- Pd5Si4 (11-3) surface (P2_1/m): ML-DFT (r2SCAN) surface energy 1.31 J/m2